Estimates, from a fitted model

Columns: ML-estimated forbidden gap [electron volts]; ML-estimated melting point [kelvin]; ML-estimated Debye temperature [K]
BaScCoS3: 1.17, 1582, 320
Pb3Mn2O7: 1.55, 1328, 270
Gd0.81Er0.19Ni0.96Sb: 0.20, 1706, 310
Mo2O7Sm1.5Ho0.5: 0.62, 1867, 460
AlPbClO2: 4.03, 1219, 270
AgIn5S7.92Se0.08: 1.79, 1312, 240
Na2KSb0.94Co0.06: 0.96, 893, 220
LuB2LaO6 (space group Pnma, #62): 6.60, 1956, 460